# Machine-learning estimates for materials that may not exist (not first-principles results)

orthorhombic Be$_{2}$MgO$_{3}$ (Cmc2$_{1}$), Be/Mg site exchange, charge: 0 by ML-r2SCAN → formation energy of a pair of neighbouring anti-site defects 0.95 eV
In$_{0.3125}$Ga$_{0.6875}$As$_{0.8125}$Sb$_{0.1875}$/Cd$_{0.9375}$Zn$_{0.0625}$Se heterojunction, coherently strained to (001)-oriented In$_{0.75}$Al$_{0.25}$As by ML-HSE06 + SOC (remark: this method failed a lab check) → valence band step from Zn$_{0.0625}$Cd$_{0.9375}$Se to In$_{0.3125}$Ga$_{0.6875}$As$_{0.8125}$Sb$_{0.1875}$ 1.03 eV